Al8SbAs7 (F-43m), interstitial Sb; ML-HSE (remark: further charges may be stable); transition level above valence band (+1/0): 0.9 eV
Mg2ThSe4 (Pnma), Th on Mg's site; ML-HSE (remark: further charges may be stable); transition level above valence band (+1/0): 2.1 eV
monoclinic LaSiP3 (P21/c), S dopant on a P site; ML-DD-RSH-CAM (remark: further charges may be stable); transition level above valence band (+1/0): 1.2 eV
cubic YSc3O6 (Ia-3), Zr dopant on an Y site; ML-HSE (remark: further charges may be stable); transition level above valence band (+1/0): 5.0 eV
monoclinic SrMoO4 (P21/c), Er dopant on a Sr site; ML-r²SCAN with HSE06 band edges (remark: further charges may be stable; 4f levels left out); transition level above valence band (+1/0): 4.7 eV
tetragonal Ra3Al2O6 (I4/mmm), interstitial Ra; ML-r²SCAN with HSE06 band edges (remark: further charges may be stable); transition level above valence band (+1/0): 3.0 eV
CdSn2O5 (Cmcm), Sn on Cd's site; ML-HSE (remark: further charges may be stable); transition level above valence band (+1/0): 2.6 eV
Mg2Si2AsP3 (C2), V on Mg's site; ML-r²SCAN with HSE06 band edges (remark: further charges may be stable); transition level above valence band (+1/0): 0.9 eV
alpha-Li2O, Mg dopant on a Li site; ML-DD-RSH-CAM (remark: further charges may be stable); transition level above valence band (+1/0): 8.2 eV
Ca6HfO8 (Fm-3m), Gd on Ca's site; ML-HSE (remark: further charges may be stable; 4f levels left out); transition level above valence band (+1/0): 5.7 eV
ScPO4 (Cmcm), N on O's site; ML-HSE (remark: further charges may be stable); transition level above valence band (+1/0): 1.1 eV
trigonal BaBiSbO6 (P-31c), interstitial H atom; ML-HSE (remark: further charges may be stable); transition level above valence band (+1/0): 2.8 eV